Estimates, from a fitted model

For each compound: ML-estimated high-frequency dielectric constant; ML-estimated polycrystalline bulk modulus [GPa]; ML-estimated band gap [eV]
F4̄3m Ga₀.₅₃In₀.₄₇P, 9 78 1.94
Pnma LiNbSiO₅, 3.6 95 4.42
BeN, 5.0 164 3.12
Al3VF14, 2.0 38.5 4.76
PrNbS₄, 9 75 1.53
Rb0.2Li0.8CdSb, 12 34.6 0.55
La₃Ga₅O₁₂, 3.7 138 4.25
Lu₀.₉Y₀.₁F₃, 2.4 98 9.92